formula  symmetry  case  method  remark  result
MgW₆O₁₂  R3̄  -  ML-r²SCAN, averaged at 300 K, over all directions  -  ⟨mh*⟩ 5.2 m₀
Nb₈V₃Pd₁₂  P3̄1m  -  ML-r²SCAN  -  bulk modulus B0 187 GPa
beta-sodium metagallate  -  -  ML-HSE  -  clamped-ion dielectric permittivity ε(∞) 2.74
amorphous SiO₂–InCo interface  -  -  ML-r²SCAN  a learned potential made the glass; this method failed a lab check  Φm,eff 4.08 eV
LaAgAs  P-1  -  ML-r²SCAN  -  E_form -1.01 eV per atom
Ga₉C₇  Cmc2₁  -  ML-r²SCAN  -  predicted VBM–CBM gap 0.00 eV
CaCu2ThSe4  C2/m  (401) surface  ML-r²SCAN  -  ionization energy 5.02 eV
Cu(SO4)2  C2/m  -  ML-r²SCAN  -  static relative permittivity 9.8